Estimated by a model fitted to DFT

P-6m2 TaN(10-10) on C2/c Y2GeO5(10-1) by ML-predicted r2SCAN+rVV10 (remark: this method failed a lab check: work of separation) => work of separation per unit area 1.06 J m-2
Fe(110) on YB2(10−11) by ML-predicted r2SCAN+rVV10 (remark: this method has passed no lab check, and failed one on pairs that react) => interface separation energy 3.83 J m-2